Surrogate-model predictions

monoclinic HfO2 (space group P2_1/c, monoclinic), (N_{O}–P_{Hf}) defect complex; surrogate DFT-HSE06; binding energy E_b for neutral defects (isolated defects minus complex): 3.78 eV
4H-SiC (space group P6_3mc, hexagonal), (Al_{C}–K_{i}) defect complex; ML-DFT-HSE06; binding energy E_b for E_F at the CBM (isolated defects minus complex): 0.81 eV